SrSnS₂ (P-3) was studied in ML-r2SCAN + spin-orbit coupling, where its conduction band spin-splitting energy equals 0.0 meV. Within ML-r2SCAN + spin-orbit coupling, Tl₄NaBrCl₂ (I4/mmm) is found to have a conduction band spin-splitting energy of 0.0 meV. Li₂MgBr₄ (Imm2) was studied in ML-r2SCAN + spin-orbit coupling, where its conduction band spin-splitting energy equals 0.0 meV. Fr₉K₂AgCl₁₂ (P3) was studied in ML-r2SCAN + spin-orbit coupling, where its conduction band spin-splitting energy equals 0.0 meV. ZrNb(FeO₄)₃ (R3c) was studied in ML-r2SCAN + spin-orbit coupling, where its conduction band spin-splitting energy equals 0.0 meV. Within ML-r2SCAN + spin-orbit coupling, Zr₃H₅N₅O (P2₁/c) is found to have a conduction band spin-splitting energy of 0.0 meV. Within ML-r2SCAN + spin-orbit coupling, Na3GaN2 (Ia-3) is found to have a conduction band spin-splitting energy of 0.0 meV. C26H26O2 (P-1) was studied in ML-r2SCAN + spin-orbit coupling, where its conduction band spin-splitting energy equals 0.0 meV. Within ML-r2SCAN + spin-orbit coupling, Li₇Ac₂(As₃O₁₀)(As₂O₇)₂ (P2/c) is found to have a conduction band spin-splitting energy of 0.0 meV. Within ML-r2SCAN + spin-orbit coupling, CsSrP (P-62m) is found to have a conduction band spin-splitting energy of 0.0 meV. Li3SrP2 (C2/m) was studied in ML-r2SCAN + spin-orbit coupling, where its conduction band spin-splitting energy equals 0.0 meV. CoSbSe (P2₁3) was studied in ML-r2SCAN + spin-orbit coupling, where its conduction band spin-splitting energy equals 6.2 meV. Na₇Ga₇AsPb₇AuF₄₉ (P2₁) was studied in ML-r2SCAN + spin-orbit coupling, where its conduction band spin-splitting energy equals 0.5 meV. Within ML-r2SCAN + spin-orbit coupling, C₆F₁₈BiCl₂NSi₂ (P-1) is found to have a conduction band spin-splitting energy of 0.0 meV. BaZnW2O7 (C2) was studied in ML-r2SCAN + spin-orbit coupling, where its conduction band spin-splitting energy equals 40.1 meV. Within ML-r2SCAN + spin-orbit coupling, SrAcTcN4 (P21/m) is found to have a conduction band spin-splitting energy of 0.0 meV. Within ML-r2SCAN + spin-orbit coupling, BaLaSbO5 (Pna21) is found to have a conduction band spin-splitting energy of 0.0 meV. Within ML-r2SCAN + spin-orbit coupling, CsSbP2O7 (C2) is found to have a conduction band spin-splitting energy of 25.6 meV. Within ML-r2SCAN + spin-orbit coupling, Ru₃OsSi₄ (R3) is found to have a conduction band spin-splitting energy of 56.0 meV. Within ML-r2SCAN + spin-orbit coupling, Zn2P2O7 (C2/c) is found to have a conduction band spin-splitting energy of 0.0 meV. N₂TeS₂ (Cc) was studied in ML-r2SCAN + spin-orbit coupling, where its conduction band spin-splitting energy equals 54.3 meV. Within ML-r2SCAN + spin-orbit coupling, RhGeSbO₆ (P-31c) is found to have a conduction band spin-splitting energy of 0.0 meV. ordered Na₀.₅Li₀.₅SnF₃ (C2/m) was studied in ML-r2SCAN + spin-orbit coupling, where its conduction band spin-splitting energy equals 0.0 meV. BaYAgTe₃ (Cmcm) was studied in ML-r2SCAN + spin-orbit coupling, where its conduction band spin-splitting energy equals 0.0 meV.